Machine-learning estimates, not calculations

Q: What does ML-predicted r2SCAN+rVV10 give for the N-terminated Ta$_{2}$N(−12−11)/Ce(111) interface (remark: this method has passed no lab check, and failed one on pairs that react)?
A: The work of separation is 3.3 J/m2.

Q: What does ML-predicted r2SCAN+rVV10 give for Fd-3m ScNi2(100) on Pnma TiSi(210)?
A: The work of separation is 3.4 J/m2.

Q: What does ML-predicted r2SCAN+rVV10 give for the I-43m Ca$_{4}$Al$_{6}$O$_{13}$(100)/Pnma PbCl$_{2}$(100) interface?
A: The work of separation is 0.7 J/m2.

Q: What does ML-predicted r2SCAN+rVV10 give for the TaSi$_{2}$(10−11)/Na(110) interface (remark: this method has passed no lab check, and failed one on pairs that react)?
A: The work of separation is 1.3 J/m2.

Task: estimate the ML-predicted r2SCAN+rVV10 result for the Fd-3m NdMg$_{2}$(100)/P4/nmm BiOCl(001) interface (remark: this method failed a lab check: work of separation).
Answer: work of separation 1.1 J/m2

Task: estimate the ML-predicted r2SCAN+rVV10 result for CuZn(110) on IrO2(101) (rutile structure) (remark: this method has passed no lab check, and failed one on pairs that react).
Answer: work of separation 2.5 J/m2

Q: What does ML-predicted r2SCAN+rVV10 give for Pnma TcP3(100) on P4/mmm K2PdCl4(111)?
A: The work of separation is 0.4 J/m2.

Task: estimate the ML-predicted r2SCAN+rVV10 result for P-3m1 Pd3P2S8(0001) on Pnma SrY2O4(100).
Answer: work of separation 0.3 J/m2